ML-r²SCAN+rVV10 gives monoclinic VMn₂Se₂S₄ (C2/m) an energy advantage of parallel spin alignment over the best alternative arrangement of 3 meV per magnetic atom.
ML-r²SCAN gives orthorhombic PdMgLa (Pnma) a DOS at the Fermi level of 0.66 per eV per atom.